A fitted model's guesses for known or invented materials (not simulated directly)

Compound, Symmetry, Case, Functional, Remark, Result
Y16Te4PdPt3Se8, "P2/m, monoclinic", -, ML-HSE06, -, estimated band gap 0.00 eV
film of W3Sc on a-ZrO2, -, -, ML-r²SCAN, a learned potential made the glass, unrelaxed interfacial separation energy per unit area 4.00 J/m²
a-Ge0.9Ho0.1O1.95/4H-SiC interface, -, -, ML-r2SCAN with hybrid band edges, a learned potential made the glass; this method failed a lab check; 4f levels left out, conduction-edge offset (Ge0.9Ho0.1O1.95 relative to 4H-SiC) 0.02 eV
C2H12F6N2O6P2U2, "P-1, triclinic", -, ML-r2SCAN+rVV10, without LO-TO splitting, ω_max(Γ) 3353 1/cm
amorphous AgTeSe (atomic ratio Ag:Te:Se = 40:9:51), -, -, ML-r2SCAN+rVV10, a learned potential made the glass, formation energy per atom -0.01 eV per atom
amorphous W17.6Y7.6La4.1O70.6, -, -, ML-r2SCAN with HSE06's shift, a learned potential made the glass; this method failed a lab check, estimated Tauc gap 4.38 eV
Pm-3m CsCl(110) on P-6m2 WC(10-10), -, -, ML-r2SCAN+rVV10, this method failed a lab check, separation work 0.34 J/m²
Ir (001)/MgSiN2 (100) interface, -, -, ML-r2SCAN+rVV10, this method failed a lab check, ideal work of separation (W_sep) 3.06 J/m²
CsTiMo3Se6Sb2, "P-6m2, hexagonal", -, ML-r2SCAN+rVV10, -, K_0 43.7 GPa
two-layer TiTeSe slab, -, -, ML-r2SCAN+rVV10, this method failed a lab check, interfacial work of separation 0.331 J/m²
Hf2NbN3, I4/mmm, (001) surface, ML-r²SCAN, -, ΔE_Cl* (r2SCAN) -2.29 eV
amorphous La15Si13.9Sr5.3Hf3.4O62.4, -, -, ML-r²SCAN, a learned potential made the glass, ε_s 14.7
SrY2Te5, Pm-3m, -, ML-r2SCAN+rVV10, -, Drude plasma frequency 4.62 eV
Pb3Ge2Se6, "R-3c, rhombohedral", "(Pb_Ge + Ge_Pb) defect complex, charge: 0", ML-r2SCAN+rVV10, -, energy required to interchange two atoms on nearby lattice sites 1.01 eV
Co15Te16Rh15Se16, "P4/mmm, tetragonal", -, ML-r²SCAN, -, estimated band gap 0.00 eV
ScCu in contact with InGaAs2 (001), -, -, ML-r2SCAN with HSE06 band edges, this method failed a lab check, n-type Schottky barrier height -0.34 eV
"amorphous Sr–Si–Mg–O–N (29.06 at.% Sr, 16.88 at.% Si, 0.94 at.% Mg, 31.87 at.% O and 21.25 at.% N)", -, -, ML-r²SCAN, a learned potential made the glass, formation energy per atom -2.26 eV per atom
crystalline Zn on amorphous HfO2 with 4.5 O/nm² between them, -, -, ML-r²SCAN, a learned potential made the glass; this method failed a lab check, effective work function of the metal on the dielectric 4.35 eV
Er5Ge3C, "P6_3/mcm, hexagonal", (10-10) slab, ML-r²SCAN, -, surface energy per unit area 1.32 J/m²
amorphous Si56B28Ti16 oxide, -, -, ML-r2SCAN+rVV10, a learned potential made the glass, formation energy per atom -2.90 eV per atom
Ir2Al2Si, "P-3m1, trigonal", -, ML-r²SCAN, -, Drude plasma frequency 5.96 eV
Cd(0001) on Zr-ended SrZrO3(010) (orthorhombic perovskite structure), -, -, ML-r2SCAN+rVV10 with HSE06 band edges, -, n-type Schottky barrier height 1.80 eV
BeAl2Te4, "R-3c, rhombohedral", -, ML-r2SCAN+rVV10, -, effective mass of electrons 0.41 m₀
"junction between Ge0.90625Si0.09375 and Al0.75In0.25P, pseudomorphic on In0.25Al0.75P(001)", -, -, ML-HSE06 + SOC, this method failed a lab check, CBM of In0.25Al0.75P relative to Si0.09375Ge0.90625 -0.21 eV
Tl2GeO5, C2/c, -, ML-r²SCAN, -, estimated band gap 0.42 eV
amorphous Si20.9Al11.4Mg4.4O63.3, -, -, ML-r²SCAN, a learned potential made the glass, estimated electronic band gap taking tail states into account 4.52 eV
V3Si in contact with 4H-SiC (000-1), -, -, ML-r2SCAN with HSE06 band edges, this method failed a lab check, n-type Schottky barrier height 1.28 eV
MnCoPtAl, "F-43m, cubic", (211) slab, ML-r²SCAN, -, vacuum work function 4.33 eV
amorphous GeTeS (atomic ratio Ge:Te:S = 17:6:77), -, -, ML-r²SCAN, a learned potential made the glass, ε_s 6.19
Mn4AuSnC2, "P-6m2, hexagonal", -, ML-r²SCAN, -, estimated band gap 0.00 eV
Ni2Si in contact with ZnO (0001), -, -, ML-r²SCAN, -, interface energy 0.45 J/m²
Mg3Ga, Pm-3m, (110) surface, ML-RPBE, -, energy of hydrogen adsorption with the revised Perdew–Burke–Ernzerhof (RPBE) functional -0.12 eV